Pnma LaFeO3(100) on P42/nmc ZrO2(100) by ML-r²SCAN+rVV10 with HSE06 band edges → valence offset (film less substrate) 0.6 eV
Pnma CaSc2O4(100) on top of P-3m1 Hf2N2S(0001) by ML-r²SCAN+rVV10 with HSE06 band edges → valence offset (film less substrate) -1.9 eV
P63/mmc MoS2(0001) on top of Pn-3m Cu2O(110) by ML-r²SCAN+rVV10 with HSE06 band edges → valence offset (film less substrate) -0.3 eV
P42/nmc ZrO2(100) on top of I4/mmm Bi2O2Te(112) by ML-r²SCAN+rVV10 with HSE06 band edges → valence offset (film less substrate) -3.0 eV
Fm-3m Cs2SnCl6(100) on Pmn21 AgCu2PS4(010) by ML-r²SCAN+rVV10 with HSE06 band edges → valence offset (film less substrate) -1.3 eV
P42/mnm MgF2(100) on P-3m1 AgScSe2(10-14), fit 2 by ML-r²SCAN+rVV10 with HSE06 band edges → valence offset (film less substrate) -6.3 eV
I-42d CuGaTe2(110) on top of F-43m TiPtGe(110) by ML-r²SCAN+rVV10 with HSE06 band edges → valence offset (film less substrate) -0.2 eV
Pnma ScAlO3(100) on top of Imm2 SrSi6N8(010) by ML-r²SCAN+rVV10 with HSE06 band edges → valence offset (film less substrate) -2.1 eV
Cmcm AgCuS(010) on top of P6322 BaAl2O4(0001) by ML-r²SCAN+rVV10 with HSE06 band edges → valence offset (film less substrate) 2.0 eV
Pmc21 ScAlN2(010) [wurtzite (10-10)] on top of R-3m Ge4As2Te7(0001) by ML-r²SCAN+rVV10 with HSE06 band edges → valence offset (film less substrate) -1.2 eV
P42/nmc ZrO2(101) on top of R3c BiAlO3(11-20) by ML-r²SCAN+rVV10 with HSE06 band edges → valence offset (film less substrate) -0.7 eV
F-43m SiGe(110) on top of F-43m CdS(110) by ML-r²SCAN+rVV10 with HSE06 band edges → valence offset (film less substrate) 2.0 eV
Fm-3m KF(100) on F-43m ZnSe(110) by ML-r²SCAN+rVV10 with HSE06 band edges → valence offset (film less substrate) -3.1 eV
P4/ncc Sr3SiO5(110) on top of R-3c InBO3(10-11) by ML-r²SCAN+rVV10 with HSE06 band edges → valence offset (film less substrate) 1.9 eV
R-3m Ba3Nb2O8(0001) on P213 FeSi(110) by ML-r²SCAN+rVV10 with HSE06 band edges → valence offset (film less substrate) -2.9 eV
I-42d ZnGeP2(110) on top of P-3m1 Ag2BaS2(0001) by ML-r²SCAN+rVV10 with HSE06 band edges → valence offset (film less substrate) 0.4 eV
I23 Bi12GeO20(100) on top of P-3m1 CaCd2Sb2(0001), lattice match 2 by ML-r²SCAN+rVV10 with HSE06 band edges → valence offset (film less substrate) -2.8 eV
R-3m CsICl2(01-12) on top of P-6m2 InSe(0001) by ML-r²SCAN+rVV10 with HSE06 band edges → valence offset (film less substrate) -1.1 eV
Pnma Ca3AsN(100) on top of C2/m SrBi2O4(100) by ML-r²SCAN+rVV10 with HSE06 band edges → valence offset (film less substrate) 2.8 eV
Cmcm BaCu4S3(010) on top of I-42d CuInSe2(110) by ML-r²SCAN+rVV10 with HSE06 band edges → valence offset (film less substrate) 0.2 eV
P4/nmm SnO(001) on top of Pnma YCuS2(100) by ML-r²SCAN+rVV10 with HSE06 band edges → valence offset (film less substrate) 1.3 eV
P63/mmc InSe(0001) on top of R3m Ga3PO7(11-20) by ML-r²SCAN+rVV10 with HSE06 band edges → valence offset (film less substrate) 2.3 eV
I4/m Ba2CaWO6(112) on Fd-3m Si(110), fit 3 by ML-r²SCAN+rVV10 with HSE06 band edges → valence offset (film less substrate) -3.5 eV
Pnma PbCl2(001) on top of F-43m GaAs(111)B, lattice match 2 by ML-r²SCAN+rVV10 with HSE06 band edges → valence offset (film less substrate) -2.9 eV